Neural-network predictions (not first-principles results).

Task: estimate the ML-r2SCAN+rVV10 result for Hf3Te2 in bilayer form (remark: this method failed a lab check).
Answer: work of separation 0.46 J/m²

Q: What does ML-r2SCAN+rVV10 give for bilayer V2CuSi4 (remark: this method failed a lab check)?
A: The work of separation is 0.42 J/m².

Task: estimate the ML-r2SCAN+rVV10 result for bilayer HfTiSe4 (remark: this method failed a lab check).
Answer: work of separation 0.31 J/m²

Task: estimate the ML-r2SCAN+rVV10 result for bilayer RhBr3 (remark: this method failed a lab check).
Answer: work of separation 0.23 J/m²

Task: estimate the ML-r2SCAN+rVV10 result for bilayer TiTe5 (remark: this method failed a lab check).
Answer: work of separation 0.29 J/m²

Q: What does ML-r2SCAN+rVV10 give for bilayer NbTe2Br2 (remark: this method failed a lab check)?
A: The work of separation is 0.24 J/m².

Q: What does ML-r2SCAN+rVV10 give for Sb3Se4 in bilayer form (remark: this method failed a lab check)?
A: The work of separation is 0.33 J/m².

Q: What does ML-r2SCAN+rVV10 give for WSe2 in bilayer form (remark: this method failed a lab check)?
A: The work of separation is 0.35 J/m².

Q: What does ML-r2SCAN+rVV10 give for bilayer CoTe2 (remark: this method failed a lab check)?
A: The work of separation is 0.79 J/m².

Task: estimate the ML-r2SCAN+rVV10 result for BiSbS4 in bilayer form (remark: this method failed a lab check).
Answer: work of separation 0.27 J/m²

Task: estimate the ML-r2SCAN+rVV10 result for bilayer TaTe2 (remark: this method failed a lab check).
Answer: work of separation 0.41 J/m²

Q: What does ML-r2SCAN+rVV10 give for VI2 in bilayer form (remark: this method failed a lab check)?
A: The work of separation is 0.21 J/m².

Task: estimate the ML-r2SCAN+rVV10 result for LiB(OH)4 in bilayer form (remark: this method failed a lab check).
Answer: work of separation 0.57 J/m²

Q: What does ML-r2SCAN+rVV10 give for bilayer CaSeO3 (remark: this method failed a lab check)?
A: The work of separation is 0.31 J/m².

Task: estimate the ML-r2SCAN+rVV10 result for BL ThSe2 (SG #160) (remark: this method failed a lab check).
Answer: work of separation 0.31 J/m²

Q: What does ML-r2SCAN+rVV10 give for OsS2 in bilayer form (remark: this method failed a lab check)?
A: The work of separation is 0.45 J/m².